Estimates, from a fitted model

Columns: ML-estimated band gap [eV]; ML-estimated θ_D [K]; ML-estimated formation enthalpy [eV/atom]; ML-estimated bulk modulus B [GPa]
Cu3Te2Cl2 (space group I213) is 1.3, 180, -0.44, 38.6
Na5Hf2AgSe7 is 2.0, 190, -1.29, 31.4
Ni₀.₀₃Ca₀.₉₇F₂ is 9.0, 520, -4.18, 85
RbSmSe₁.₅Te₀.₅ is 2.5, 200, -1.86, 34.8
Rb3Nb9(SeO8)4 is 3.4, 350, -2.31, 63
KSc(SO₃)₂ is 5.6, 350, -2.22, 32.2
Y₀.₈Tb₀.₂Al₃Tm₄O₁₂ is 6.7, 530, -3.79, 183
Mn₀.₆Sn₀.₄O₂ is 1.8, 600, -1.86, 199